At the ML-HSE06 on a learned potential's paths level, Te diffusing interstitially in tetragonal mercury cadmium telluride (HgCdTe2) in P-4m2 (path: the easiest) shows a migration barrier E_m of 0.16 eV. At the ML-r2SCAN+rVV10 level, a dilute In impurity in rhombohedral arsenic in R-3m shows a heat of solution with respect to the pure elemental solute of 0.38 eV. According to ML-r2SCAN+rVV10, P6/mmm YB2(11-20) on I4/mcm TlInTe2(110), fit 2 (remark: this method failed a lab check) has a work of separation W_sep of 1.10 J/m^2. At the ML-r2SCAN+rVV10 level, BaSbBr in P21/m shows a shear modulus of 18.0 GPa.